At the ML-r2SCAN+U+rVV10 and HSE06 level, Pb2MgCl4F2 (space group Ima2) shows a static permittivity of 28.6.
According to ML-r2SCAN+rVV10, CdScAsSe (space group Pmmn) has an estimated band gap of 0.56 eV.
According to ML-r2SCAN with HSE06 band edges, C on the Bi site in sillenite TiBi12O20 (at the chemical potential limit most favorable to the defect) (remark: further charges may be stable) has a formation energy with Fermi level in mid gap of 2.46 eV.
According to ML-r2SCAN+rVV10, FeSb2KrF14 (space group P2_1/c) has a bulk modulus of 20.7 GPa.
At the ML-r2SCAN+rVV10 level, C28H36N2 (space group P-1) shows a hole mass of 7.4 m_e.
According to ML-r2SCAN, ErS on a Si (001) substrate, with H segregation has an interface energy of 0.63 J/m².
According to ML-r2SCAN, Li3PSe4 (space group Pmn2_1) has a mean linear thermal expansion at 300 K of 19.6 ppm/K.
According to ML-r2SCAN+rVV10, a (10-2)-oriented surface of calcium magnesium carbide (CaMgC3) (space group P2_1/m) has a surface energy of 0.97 J/m2.
At the ML-r2SCAN level, a neutral O vacancy defect in Sc2VO8As (space group Pmmn) (O-rich) shows a defect formation energy of 2.18 eV.
At the ML-r2SCAN, quasi-harmonic to first order level, AgLaCa2Se3S (space group P2/m) shows a mean linear thermal expansion at 300 K by r2SCAN of 14.9 10⁻⁶/K.
At the ML-HSE06 level, the (100) surface of HfSnF6 (space group P2/c) (from the bulk band edges) shows an ionization energy of 6.97 eV.
At the ML-r2SCAN level, Hf2Zr5Ti5Si8 (space group P4/mmm) shows an estimated band gap of 0.00 eV.
At the ML-HSE06 level, O on the N site in beta-NaFeO2-type CdGeN2 (remark: further charges may be stable) shows a transition level above valence band (+1/0) of 2.24 eV.
According to ML-HSE06 + spin-orbit coupling, the InP0.4375As0.5625/In0.875Ga0.125As0.8125P0.1875 heterojunction grown on GaAs(001) (remark: this method failed a lab check) has a hole barrier from the first layer into the second of -0.10 eV.
At the ML-r2SCAN level, a (001)-oriented surface of potassium cadmium arsenide (KCdAs) (space group P4/nmm) shows an ionization energy of 1.97 eV.
At the ML-HSE06 + spin-orbit coupling level, the GaSb/In0.4375Al0.5625As0.8125P0.1875 heterojunction grown on InP(001) (remark: this method failed a lab check) shows an electron barrier from the first layer into the second of -0.21 eV.